Ta3B (space group Pmn21) was studied in ML-r²SCAN, where its estimated band gap equals 0.00 eV. Within ML-r²SCAN, the Fe3Pt/H-terminated diamond (110) metal-semiconductor junction is found to have an interfacial energy γ of 1.89 J/m2. Ra migration by the vacancy mechanism in RaMgFe6P2O14 (space group P1) (charge: 2, path: the easiest) was studied in ML-r2SCAN+U on a learned potential's paths, where its migration energy equals 1.72 eV. A (113)-oriented surface of SbClOF8 (space group Pna21) (from the bulk band edges) was studied in ML-r2SCAN+rVV10, where its E_vac − E_VBM equals 10.12 eV. Within ML-r²SCAN, crystalline Zr3TiN4/Al2O3 (remark: a learned potential made the glass) is found to have an unrelaxed work of separation of 1.63 J/m2. Within ML-r²SCAN, SrSc3Os2Ge (space group P4/nmm) is found to have an estimated band gap of 0.00 eV. Sc7Te7Mo7S15 (space group P4) was studied in ML-r2SCAN+rVV10, where its rigidity modulus equals 34.3 GPa. Ca5La24Al6Ir16 (space group P-3m1) was studied in ML-r²SCAN, where its estimated band gap equals 0.00 eV. Y3Rh2PdIn3 (space group P-62m) was studied in ML-r²SCAN, where its compression modulus equals 103 GPa. Within ML-HSE06 + spin-orbit coupling, the In0.875Ga0.125As0.75Sb0.25/AlAs interface on a (110) InP0.9375Sb0.0625 substrate (remark: this method failed a lab check) is found to have a valence band offset ΔEv (positive if lower in AlAs) of 0.83 eV. the AuGa/GaSb (110) metal-semiconductor junction was studied in ML-r2SCAN with HSE06 band edges (remark: this method failed a lab check), where its Schottky barrier to the conduction band equals 0.48 eV. Within ML-r²SCAN, a (110)-oriented surface of Cs2PbS3 (space group Cmcm) is found to have an E_vac − E_VBM of 4.05 eV. the PtCoO2 (01−12)/Zn (0001) interface was studied in ML-r2SCAN+rVV10 (remark: this method failed a lab check), where its interface separation energy equals 1.58 J/m2. Within ML-r2SCAN+rVV10, 64.5SiO2–26.2MgO–9.3Al2O3 glass (mol%) (remark: a learned potential made the glass) is found to have a Young's modulus (Y) of 86 GPa. crystalline AuNb/SiO2 was studied in ML-r²SCAN (remark: a learned potential made the glass), where its unrelaxed work of separation equals 1.28 J/m2. Within ML-r²SCAN, the neutral V_Fe defect in Fe6Ga2Zn (space group C2/m) (Fe-rich) is found to have an E_form of 1.06 eV. Within ML-r2SCANh, BaMg7Hg8O16 (space group C2/m) is found to have a static k value of 9.2. HgI2-type ZnCl2 was studied in ML-HSE06, where its electronic contribution to the dielectric constant equals 2.98. Within ML-r²SCAN, a (-112)-oriented surface of Cu5O4F (space group P1) is found to have a γ_surf of 0.76 J/m2. UO2Cl2 (space group C2/m) was studied in ML-r2SCAN+rVV10, where its conduction-band effective mass equals 28 m₀. Sr2CuTaS6 (space group P-3m1) was studied in ML-r²SCAN, where its estimated band gap equals 0.00 eV. the Si0.09375Ge0.90625/Al0.6875Ga0.3125As interface on a (001) InP substrate was studied in ML-HSE06 + spin-orbit coupling (remark: this method failed a lab check), where its conduction band offset ΔEc (positive if lower in Si0.09375Ge0.90625) equals 0.45 eV. Within ML-r²SCAN, Si49N41B10 glass (mass density 2.348 g cm⁻³) (remark: a learned potential made the glass) is found to have an εs of 10.4. Within ML-r2SCAN+rVV10, C9H18N4O6 (space group P1) is found to have a conduction-band effective mass of 8.4 m₀.